Estimated by a model fitted to DFT

Crystal	Symmetry	System	Functional	Remark	Result
monoclinic HfO₂	-	Y replacing Hf paired with a Hf vacancy defect	ML-predicted DFT-HSE06	shallow levels aren't counted	(-/3-) level's depth below the conduction band minimum 3.53 eV
alpha-quartz SiO2	P3221	interstitial H next to interstitial Li	ML-predicted DFT-HSE06	shallow levels aren't counted	(2+/0) level's depth below the conduction band minimum 4.19 eV
diamond cubic Si	Fd-3m	Cl on Si's site next to Sn on Si's site	surrogate DFT-HSE06	shallow levels aren't counted	(+/0) level's depth below the conduction band minimum 0.16 eV
4H-SiC	P63mc	Sc on Si's site next to interstitial N	ML-estimated DFT-HSE06	shallow levels aren't counted	(2+/+) level's depth below the conduction band minimum 3.02 eV
anatase TiO₂	I4₁/amd	Sr replacing Ti paired with Ta replacing Ti	surrogate DFT-HSE06	shallow levels aren't counted	(3+/2+) level's depth below the conduction band minimum 2.96 eV
beta-Ga₂O₃	C2/m	Sr replacing Ga paired with an O vacancy defect	estimated DFT-HSE06	shallow levels aren't counted	(+/-) level's depth below the conduction band minimum 0.81 eV
beta-Si3N4	P63/m	B on Si's site next to Sr on Si's site	estimated DFT-HSE06	shallow levels aren't counted	(2-/3-) level's depth below the conduction band minimum 2.58 eV
CaF2	Fm-3m	interstitial Cu next to interstitial O	surrogate DFT-HSE06	shallow levels aren't counted	(+/0) level's depth below the conduction band minimum 5.66 eV
alpha-Al2O3	R-3c	Cl on O's site next to Sc on Al's site	estimated DFT-HSE06	shallow levels aren't counted	(-/2-) level's depth below the conduction band minimum 0.16 eV
2H-MoS2	P63/mmc	Li on Mo's site next to interstitial Na	ML-DFT-HSE06	shallow levels aren't counted	(0/-) level's depth below the conduction band minimum 1.12 eV